- PtTi7V7O28P in P1, no. 1: ML-r2SCAN+U saturation magnetization 0.186 T
- Ag2InLaGe8 in Pmc21, no. 26: ML-r²SCAN imaginary part of the interband dielectric function at 1.25 eV 41.9
- AlGa2AsSe3 in Cm, no. 8, evaluated at temperature T = 300 K: ML-r2SCAN+rVV10 thermal-conductivity-weighted median phonon group velocity 2.07 km/s
- Rh4WAg3 in I4/mmm, no. 139: ML-r²SCAN reflectivity at 633 nm 64.2 %
- Bi4SnTi4 in I4/m, no. 87: ML-r2SCAN+rVV10 real part of the dielectric function at 633 nm 4.3
- Sn2Nb2O7 in Cc: ML-r²SCAN specific heat at constant volume at 298 K 0.407 J/(g K)
- Al4CuPd3Cr2 in P-4m2, no. 115: ML-r²SCAN width of the hyperbolic frequency range 0.000 eV
- IrV2Si2 in P4/mbm, no. 127: ML-r²SCAN L* 76.7
- Sr8Au2Mg in C2/m: ML-r²SCAN maximum Drude plasma frequency 2.31 eV
- CuSr2BaF8 in P-1, no. 2, evaluated at temperature T = 300 K: ML-r²SCAN percentage of lattice thermal conductivity from wave-like tunnelling 28.1
- ZnCr3O8 in P-31m, no. 162: ML-r²SCAN tensile modulus 121 GPa
- magnesium bromide (MgBr2) in P42/mnm, no. 136, evaluated at temperature T = 300 K: ML-r²SCAN heat-capacity-weighted anharmonic phonon linewidth as a percentage of frequency 2.73